Estimates for ideal, clean interfaces

{"formula": "film of PtTe2(0001) (P-3m1) on NbN(10-10) (P-6m2)", "xc": "ML-estimated r2SCAN+rVV10", "work of separation [J/m²]": 0.47}
{"formula": "film of Ta5Ge3(110) (I4/mcm) on TiO2(101) (I41/amd)", "xc": "ML-estimated r2SCAN+rVV10", "remark": "this method failed a lab check: work of separation", "work of separation [J/m²]": 2.33}